{"formula": "CaRh2Bi2", "sg": "I4/mmm, tetragonal", "xc": "ML-r²SCAN", "R(633 nm) [%]": 48.5}
{"formula": "Y4Ga2S", "sg": "C2/m, monoclinic", "xc": "ML-r²SCAN", "R(633 nm) [%]": 48.6}
{"formula": "BaV7O9", "sg": "P4/mmm, tetragonal", "xc": "ML-r²SCAN", "R(633 nm) [%]": 35.8}
{"formula": "Sc2MnNi2Ga", "sg": "P-3m1, trigonal", "xc": "ML-r²SCAN", "R(633 nm) [%]": 54.1}
{"formula": "CaAg2GaZn", "sg": "Imm2", "xc": "ML-r²SCAN", "R(633 nm) [%]": 72.6}
{"formula": "BaCa2Al9", "sg": "R-3m, rhombohedral", "xc": "ML-r²SCAN", "R(633 nm) [%]": 67.4}
{"formula": "Y2NiSi3", "sg": "P6/mmm, hexagonal", "xc": "ML-r²SCAN", "R(633 nm) [%]": 51.4}
{"formula": "Zr2FeIr2CdAl2", "sg": "P-4m2, tetragonal", "xc": "ML-r²SCAN", "R(633 nm) [%]": 43.5}